Surrogate-model predictions

Compound  Method  Remark  Result
Ta (100)/HfSi₂ (010) stack  ML-r2SCAN+rVV10  -  work of separation per unit area 4.46 J m⁻²
P-6m2 NbN(10-12) on I4/mmm Pt2Si(101)  ML-r2SCAN+rVV10  -  work of separation per unit area 3.67 J m⁻²
Ce (111)/NaCl (001) stack  ML-r2SCAN+rVV10  this method failed a lab check: a work of adhesion's change between two substrates  interface separation energy 0.54 J m⁻²
F-43m HfPdSn(100) on Imma SiB3(100)  ML-r2SCAN+rVV10  -  work of separation per unit area 3.33 J m⁻²
YPtSb (100)/Ba₅Sb₄ (100) stack  ML-r2SCAN+rVV10  -  work of separation per unit area 1.38 J m⁻²
K (110)/BeAl₂O₄ (101) stack  ML-r2SCAN+rVV10  this method failed a lab check: a work of adhesion's change between two substrates  interface separation energy 0.75 J m⁻²
Nb₃Au (100)/TmAu (110) stack  ML-r2SCAN+rVV10  -  work of separation per unit area 3.16 J m⁻²
hexagonal C (0001)/ScNi₂ (100) stack  ML-r2SCAN+rVV10  -  work of separation per unit area 1.13 J m⁻²
Fm-3m Li2S(111) on R-3m KErS2(0001)  ML-r2SCAN+rVV10  -  work of separation per unit area 0.38 J m⁻²
P63/mmc Os(10-10) on Cmcm TiSi2(021)  ML-r2SCAN+rVV10  -  work of separation per unit area 4.5 J m⁻²
Pm-3m TbZn(110) on Pm-3m FeNi3(100)  ML-r2SCAN+rVV10  -  work of separation per unit area 3.68 J m⁻²
LaLuO₃ (001)/SrP (101̄0) stack  ML-r2SCAN+rVV10  -  work of separation per unit area 1.26 J m⁻²